| crystal | space group | system | functional | remark | result |
|---|---|---|---|---|---|
| AgAl9BaO15 | #161 | - | ML-DFT (r2SCAN) | - | longitudinal sound velocity v_L 8.30 km/s |
| C6HgKN6P3 | #149 | - | ML-r2SCAN shifted to the HSE06 gap | - | Abbe number V_d 16.0 |
| Ca4Ga3Mg | #123 | - | ML-DFT (r2SCAN) | - | mean atomic volume 25.8 Å³ per atom |
| C3H4N2OS | #14 | - | ML-r2SCAN+SOC | - | bandgap (r2SCAN, SOC included) 3.56 eV |
| InAu2Zn4 | R-3m | - | ML-DFT (r2SCAN) | - | imaginary dielectric function ε_2 (interband only) at 1.25 eV 31.4 |
| BiCrHgO5 | #14 | - | ML-r2SCAN+U | - | hole DOS effective mass 4.7 m_e |
| BaGe7N10 | #7 | Ge_i | ML-hybrid DFT (HSE06) | further charges may be stable | (0/+) donor level below the conduction band 0.94 eV |
| Cs7Li5O6 | #38 | - | ML-r2SCAN+rVV10 shifted to the HSE06 gap | - | RI at 589 nm 1.89 |
| Ag2MnSnTe4 | #121 | - | ML-r2SCAN+rVV10 | - | DOS effective mass m_d* of the conduction band 0.132 m_e |
| LiBSe2 | C2/c | - | ML-r2SCAN+SOC | - | SOC-induced spin-splitting parameter α (conduction band) 0.0000 eV Å |
| Li3Cd2NbO6 | Fddd | - | ML-hybrid DFT (HSE06) | - | n_max − n_min 0.068 |
| K3NaP14Zn | #1 | - | ML-DFT (r2SCAN) | - | highest polar longitudinal optical phonon frequency 495 1/cm |
| Ag3PtZr4 | #139 | - | ML-DFT (r2SCAN) | - | imaginary dielectric function ε_2 (interband only) at 1 eV 37.7 |
| MnSbV | #194 | - | ML-DFT (r2SCAN) | - | resistivity scaling figure of merit ρλ for the best axis 14.9 ×10⁻¹⁶ Ω m² |
| AlB3Ti4 | #194 | - | ML-DFT (r2SCAN) | - | imaginary dielectric function ε_2 (interband only) at 2 eV 18.5 |
| Er3GaGe | #221 | - | ML-DFT (r2SCAN) | - | 633 nm reflectance 51.6 % |